Machine-learned estimates follow: all values approximate what the named method would give, and none is a calculation or measurement. Some random noise has been added.

If you need the relaxed separation energy per unit area for Rh (001) on tetragonal zirconia-type HfO<sub>2</sub> (001) with 11.0 atoms/nm² of carbon where the two meet (remark: this method failed a lab check: a work of adhesion's change between two substrates), ML-r²SCAN+rVV10 gives 1.2 J m-2.
The impurity-modified work of separation for the La (111)/TiN (001) boundary decorated with phosphorus at an areal density of 4.5 nm^-2 (remark: not checked against measurements), according to ML-DFT-r2SCAN, is 0.6 J m-2.
When Cl on Si's site next to Na on Si's site in diamond cubic Si (Fd-3m) is treated with ML-DFT-HSE06, the pair binding energy for neutral defects (positive means attraction) is 3.2 eV.
ML-DFT-HSE06 | Te replacing As neighboring Pt replacing B (Te_As–Pt_B) in cubic BAs (F-43m) | binding energy (positive if they attract) (between neutral defects) | 0.34 eV
